Surrogate-model predictions for real and hypothetical materials (not simulated directly)

- Cs2MgFe(CN)6 (Fm-3m, No. 225): ML-r2SCAN shifted to the HSE06 gap long-wavelength index of refraction 1.72
- WNCl3 (P-1, No. 2): ML-r2SCAN+rVV10 shifted to the HSE06 gap long-wavelength index of refraction 2.26